Rough figures, taken from calculations and perturbed at random

{"formula": "InGaZnO₄", "sg": "P2/m, #10", "case": "Sn incorporated on the In sublattice neighboring a missing In atom, ordered alloy phase", "xc": "approximate HSE06", "remark": "Sn_In–v_In(+2) can rearrange into a lower defect; the host may rearrange around Sn_In–v_In(+2); a lower state of Sn_In–v_In(+2) may be missing; the host may rearrange around v_In(0)", "binding energy (positive if they attract) (Sn_In(+1) + v_In(0) + h⁺ → Sn_In–v_In(+2)) [eV]": 1.04}